# Surrogate-model predictions for known or invented materials (not first-principles results)

crystal & space group & theory & result \\
\hline
La5Mg2GaPtRh3 & P21/c & ML-r2SCAN & shear elastic modulus 19.8 GPa \\
monoclinic LuTaBeO$_5$ & P2$_1$/c & ML-HSE06 & formation energy per atom -3.16 eV per atom \\